# Learned estimates of DFT results for materials that may not exist (not simulated directly)

We ran ML-r²SCAN+rVV10 with HSE06 band edges on Sn(100) on BN(110) (zinc blende structure) and found that its Schottky barrier Φn is 2.29 eV. We ran ML-r²SCAN+rVV10 with HSE06 band edges on the interface between In (101) and CuAlO2 (01−12) and found that its Schottky barrier Φn is 1.35 eV.